{"formula": "Ta5Si3 on GaN(0001)", "xc": "ML-r2SCAN with HSE06 band edges", "remark": "this method failed a lab check", "electron barrier [eV]": 0.99}
{"formula": "ordered MgCd2Sb2Te0.5S5.5", "sg": "P-3m1", "xc": "ML-r2SCAN", "hole mass [m_e]": 0.97}
{"formula": "Sc3Si5 on Ge(111)", "xc": "ML-r2SCAN", "interface energy [J/m²]": 0.16}
{"formula": "α-Pt2Si(101)/orthorhombic Sr3P4(110) Schottky contact", "xc": "ML-r2SCAN+rVV10 with HSE06 band edges", "remark": "this method failed a lab check", "electron barrier [eV]": 0.67}
{"formula": "Sr5O4Te", "sg": "I-4", "case": "Sr vacancy diffusion, ion charge: 3, path: the easiest", "xc": "ML-HSE06 on a learned potential's paths", "migration barrier [eV]": 0.91}
{"formula": "hexagonal ScB2(10-11)/orthorhombic SrCaGe(001) Schottky contact", "xc": "ML-r2SCAN+rVV10 with HSE06 band edges", "remark": "this method failed a lab check", "electron barrier [eV]": 0.50}
{"formula": "Fe2NbSn3", "sg": "Ibam", "xc": "ML-r2SCAN+rVV10", "energy of formation [eV/atom]": 0.04}
{"formula": "GaPt4Cu3", "sg": "P2/m", "xc": "ML-r2SCAN", "energy of formation [eV/atom]": -0.32}
{"formula": "Cs2PbP4O12", "sg": "I-4", "xc": "ML-r2SCAN", "remark": "without LO-TO splitting", "top optical phonon [cm-1]": 1248}
{"formula": "CsBaBi", "sg": "P-62m", "xc": "ML-r2SCAN and r2SCAN+rVV10", "electronic permittivity": 7.82}
{"formula": "Ti4Sn2N", "sg": "I4/mmm", "xc": "ML-r2SCAN", "energy of formation [eV/atom]": -0.79}
{"formula": "AlInFeF9", "sg": "P321", "case": "interstitial Al", "xc": "ML-DD-RSH-CAM", "remark": "further charges may be stable", "transition level above valence band (+1/0) [eV]": 7.37}
{"formula": "CaY12Co6", "sg": "Im-3", "case": "(301) surface", "xc": "ML-r2SCAN", "work function [eV]": 3.03}
{"formula": "CsGaF4", "sg": "P4/mbm", "case": "(001) surface, from the bulk band edges", "xc": "ML-r2SCAN", "ionization energy [eV]": 6.49}
{"formula": "Zr4AlGaCN", "sg": "P6_3/mmc", "xc": "ML-r2SCAN, quasi-harmonic to first order", "mean linear thermal expansion at 300 K by r2SCAN [10⁻⁶/K]": 7.4}
{"formula": "NdH27C16SO22", "sg": "P4_1", "xc": "ML-r2SCAN+rVV10", "energy of formation [eV/atom]": -0.89}
{"formula": "Te2H12C18SBr6", "sg": "P2_1/c", "xc": "ML-r2SCAN+rVV10", "hole mass [m_e]": 2.51}
{"formula": "NaMo8Sb (100) surface", "sg": "P4/nmm", "xc": "ML-RPBE", "adsorption energy of N by RPBE [eV]": -1.34}
{"formula": "Sr2HgAsBr3O3", "sg": "P-1", "xc": "ML-r2SCAN+rVV10", "predicted band gap [eV]": 3.24}
{"formula": "MgSc2O4", "sg": "Fd-3m", "case": "N(O) defect", "xc": "ML-HSE06", "remark": "further charges may be stable", "transition level above valence band (+1/0) [eV]": 1.59}
{"formula": "SrZrO3/LaAl0.5Sc0.5O3 heterojunction grown on NaNbO3(001)", "xc": "an ML model of a dielectric-dependent hybrid + spin-orbit coupling", "remark": "this method failed a lab check", "hole barrier from the first layer into the second [eV]": -0.40}
{"formula": "HgMgSe (Hg content 6.25%)/AlAs heterojunction grown on InAs0.5P0.5(001)", "xc": "ML-HSE06 + spin-orbit coupling", "remark": "this method failed a lab check", "hole barrier from the first layer into the second [eV]": -1.36}
{"formula": "GeSeS3", "sg": "I-42m", "xc": "ML-r2SCAN", "electronic permittivity by r2SCAN": 5.18}
{"formula": "β-Ga2O3/β-Al1.25Ga0.75O3 on β-Al1.25Ga0.75O3(001)", "xc": "an ML model of a dielectric-dependent hybrid + spin-orbit coupling", "remark": "this method failed a lab check", "hole barrier from the first layer into the second [eV]": 0.20}